## film of TiN(001) on baddeleyite-type ZrO<sub>2</sub>(−111)
ML-r2SCAN+rVV10 results
remark: this method failed a lab check
interfacial work of separation: 1.24 J/m^2

## film of Cr(110) on Ta<sub>2</sub>C(0001)
ML-r2SCAN+rVV10 results
remark: this method failed a lab check
interfacial work of separation: 5.08 J/m^2

## film of In(101) on Ta-terminated TaB<sub>2</sub>(0001)
ML-r2SCAN+rVV10 results
remark: this method failed a lab check
interfacial work of separation: 3.17 J/m^2

## Y(0001) on ZrN(110) (rock salt structure)
ML-r2SCAN+rVV10 results
remark: this method failed a lab check
interfacial work of separation: 3.43 J/m^2

## film of CoAl(110) on MoC(10−10)
ML-r2SCAN+rVV10 results
remark: this method failed a lab check
interfacial work of separation: 4.47 J/m^2

## film of Ni(111) on CaZrO<sub>3</sub>(001)
ML-r2SCAN+rVV10 results
remark: this method failed a lab check
interfacial work of separation: 1.52 J/m^2

## film of Os(0001) on α-cristobalite-type SiO<sub>2</sub>(001)
ML-r2SCAN+rVV10 results
remark: this method failed a lab check
interfacial work of separation: 2.26 J/m^2

## Pb(111) on ZnF2(110) (rutile structure)
ML-r2SCAN+rVV10 results
remark: this method failed a lab check
interfacial work of separation: 0.43 J/m^2

## film of RuAl(110) on quartz-type GeO<sub>2</sub>(0001)
ML-r2SCAN+rVV10 results
remark: this method failed a lab check
interfacial work of separation: 0.59 J/m^2

## film of La(111) on Zr-terminated SrZrO<sub>3</sub>(101)
ML-r2SCAN+rVV10 results
remark: this method failed a lab check
interfacial work of separation: 1.61 J/m^2

## film of CuPd(110) on Pt-terminated PtCoO<sub>2</sub>(0001)
ML-r2SCAN+rVV10 results
remark: this method failed a lab check
interfacial work of separation: 4.85 J/m^2

## film of Pt(111) on Ni<sub>2</sub>Si(210)
ML-r2SCAN+rVV10 results
remark: this method failed a lab check
interfacial work of separation: 4.15 J/m^2

## Sb(0001) on CoSi(110) (FeSi structure)
ML-r2SCAN+rVV10 results
remark: this method failed a lab check
interfacial work of separation: 0.94 J/m^2

## film of Ag(001) on MgGa<sub>2</sub>O<sub>4</sub>(001)
ML-r2SCAN+rVV10 results
remark: this method failed a lab check
interfacial work of separation: 0.74 J/m^2

## film of Al<sub>3</sub>Sc(111) on Y<sub>2</sub>Si<sub>2</sub>O<sub>7</sub>(110)
ML-r2SCAN+rVV10 results
remark: this method failed a lab check
interfacial work of separation: 0.95 J/m^2

## Tl(0001) on W2C(111) (ζ-Fe2N structure)
ML-r2SCAN+rVV10 results
remark: this method failed a lab check
interfacial work of separation: 1.88 J/m^2